compound & symmetry & method & result \\
\hline
Rh2GeSi & P21/c & ML-DFT-r2SCAN & D(EF) with spin-orbit interaction 0.381 per eV per atom \\
Ag2SrCS4 & P-1 & ML-r2SCAN shifted to the HSE06 gap & zero-frequency electronic birefringence Δn(0) 0.247 \\
F₇MnRb₃ & P4/mbm, tetragonal & ML-r2SCAN+U shifted to the HSE06 gap & Abbe number 45.4 \\
Sc3IrGa2AlSi2 & Amm2 & ML-DFT-r2SCAN & Drude plasma energy (maximum over directions) 3.16 eV \\